Estimates, from a fitted model

Columns: ML-estimated forbidden gap [electron volts]; ML-estimated volume per atom V₀ [Å³ per atom]; ML-estimated Young modulus [GPa]
GeO0.04Se1.96 = 2.3 27.8 31.2
Nd2S2IBr = 3.0 30.4 43.2
Rb₂LiDyCl₆ = 7.1 27.7 28.9
CsSm(CO₃)₂ = 5.7 14.92 56
Sr₉In₄GaAs₁₁ = 0.8 27.7 66
monoclinic Nd₀.₄Sm₀.₆TaO₄ (space group C2/c) = 4.7 13.06 177
Bi0.97Ta0.03F3 = 4.2 13.52 64
LaP₂BiO₈ = 4.8 13.20 108
OAgSe0.01S2.99 = 2.5 20.3 23.8
Fe₂GeTe₄ = 0.27 24.7 44.2
AlSb₀.₉₉P₀.₀₁ = 1.6 28.9 76
Si0.999Sb0.001 = 1.1 20.1 156
orthorhombic PrNbN₂O (space group Imma) = 1.8 13.07 253
AgBaIn₃Se₆ = 1.7 28.4 44.5
RbTl₂As₃Se₆ = 1.5 29.0 25.3
Fe2S13Se5 = 1.6 23.8 24.1
Ba₂Ho₀.₁Ga₀.₉O₄ = 3.8 17.12 95
K₀.₁₅Cs₀.₈₅O₁.₈₇ = 2.0 23.8 17.1
Sn₃IO₄F₃ = 2.6 17.01 62
Fe0.05Pd0.95S2 = 0.8 19.11 62
PrBiS₂Br₂ = 1.9 27.1 43.3
Br₆Cs₁.₈PtRb₀.₂ = 1.8 33.6 16.1
monoclinic CsCr₀.₂₄As₂.₇₆O₈ (space group C2/c) = 3.0 15.50 63
Ni4TaNbO9 = 2.9 10.51 211
Ga₀.₉₁In₀.₀₉As₀.₇₅Sb₀.₂₅ = 0.9 24.5 95
Cu₂CdGeS₃.₃₄Se₀.₆₆ = 1.9 20.4 72
H₄IO₂Bi₂Se₄F₂ = 1.6 19.14 27.0
B0.75Al0.25N = 6.1 7.55 516
YCdAl₃S₇ = 3.2 22.2 61
Pd(NCS)₂ = 2.2 18.06 23.9
triclinic Li₂Bi₂S₃Cl₂ (space group P1̄) = 1.6 22.5 44.8
CsAl5Cd4Se12 = 2.7 26.9 43.2